Estimates only: a machine-learned model predicted what each named method would give, and no value below is a calculation or measurement. Some random noise has been added.

For the binding energy E_b (neutral defects, isolated defects minus complex) of a La atom occupying a B lattice site paired with the Au interstitial in cubic BAs, ML-predicted HSE06 yields about 1.6 eV.
With exchange and correlation described by ML-predicted r2SCAN, the separation energy per unit area (after relaxation, impurity kept on the side that minimizes the energy) for Ta(110) on rock salt-structured MgO(110) with 5.7 atoms of B per square nanometre trapped beneath the film (remark: not checked against measurements) is 2.6 J/m^2.
In the case of a pair made of vanadium in an interstitial position and F in an interstitial position in diamond-cubic Ge (Fd-3m), the binding energy of the complex for neutral defects (positive = bound) from ML-predicted HSE06 is 1.07 eV.
ML-predicted r2SCAN+rVV10 work of separation (relaxed separated slabs minus the joined interface, per unit area, with the impurity on its preferred side) for the interface between Li(110) and anti-CdI2-structured Ta2C(0001) containing 7.4e14 atoms/cm² of C (remark: this method has passed no lab check, and failed one on pairs that react): about 2.98 J/m^2.
For Mg on In's site next to O on P's site in zinc-blende InP (F-43m), the association energy (neutral pair from neutral constituents, positive = bound) at the ML-predicted HSE06 level of theory is 1.93 eV.
For reference, the ML-predicted HSE06 binding energy of the added interstitial for an extra Ti atom between lattice sites trapped by the Al2V complex in diamond cubic Si (Fd-3m) (remark: all defects neutral) is 1.6 eV.
For the segregation energy (dopant energy at the best interface site minus that inside the semiconductor) of the Cu interstitial at the interface of Si(100) with an overlayer of Gd (hcp) (remark: an idealized interface), ML-predicted r2SCAN yields -1.0 eV.
For the binding energy of the complex (energy released on pairing) for neutral pair from neutral constituents of the O_i–P_O complex in rutile (titanium dioxide), ML-predicted HSE06 yields 4.09 eV.
With exchange and correlation described by ML-predicted r2SCAN, the segregation energy per atom (most stable interface position minus a position inside the semiconductor) for one Co atom in an interstitial position at the boundary between Si(100) and a film of Cr (remark: an idealized interface) is -2.33 eV.
The ML-predicted HSE06 functional places the binding energy (positive if they attract) (between neutral defects) for a nearest-neighbor As_O–Sb_Sr pair in tetragonal strontium titanium trioxide at 2.9 eV.
Question: For the Ir(111)/B-type pentoxide-structured Ta2O5(111) boundary decorated with F at a coverage of 1/2 ML (remark: not checked against measurements), what is the relaxed separation work in ML-predicted r2SCAN? Answer: 1.2 J/m^2.
In the ML-predicted r2SCAN+rVV10 description of the interface between Nb(110) and Al2O3(11-20) (corundum type) containing S impurities at 1.1e15 cm⁻² (remark: this method failed a lab check: a work of adhesion's change between two substrates), the interfacial work of separation (both surfaces relaxed, impurity retained by the one that binds it more strongly) is 0.4 J/m^2.
Checked the ML-predicted r2SCAN+rVV10 relaxed work of separation (impurity left on the energetically preferred surface) for the Zn(0001)/molybdenum disilicide-structured MoSi2(110) junction incorporating an amount of C equivalent to 2/3 ML (remark: this method has passed no lab check, and failed one on pairs that react) and got about 1.3 J/m^2.
In ML-predicted r2SCAN, the interfacial dopant segregation energy associated with S at an interstitial site at the buried interface of ZrMo2 (relaxed from COD 1522745)-covered Si(110) (remark: an idealized interface) is -2.63 eV.
The short answer is that the ML-predicted r2SCAN relaxed separation energy per unit area for an interface holding C at 4.0 atoms per nm² between Cr(110) and wurtzite-structured ZnO(10-10) (remark: not checked against measurements) is 1.33 J/m^2.
Question: For an extra Mn atom between lattice sites at the buried interface of TiB-covered Si(100) (remark: an idealized interface), what is the segregation energy (best interface site versus semiconductor bulk, negative values favour pile-up) in ML-predicted r2SCAN? Answer: -2.63 eV.
As for the oxygen–tungsten complex (O_Ge–W_Ge) in zinc-blende SiGe (alloy with ordered site occupancy), the pair binding energy (neutral defects, isolated defects minus complex) with ML-predicted HSE06 comes out at 1.0 eV.
For reference, the ML-predicted HSE06 cluster binding energy (isolated neutral vacancy and dopants minus the neutral cluster) for the BeAs3V cluster in diamond-cubic Ge (Fd-3m) is 5.46 eV.
